Machine-learning estimates, not calculations

- m-HfO₂, beryllium–lanthanum defect pair (Beᵢ–La_{Hf}): estimated DFT-HSE06 (remark: shallow levels aren't counted) transition level above valence band (-1/-3) 5.66 eV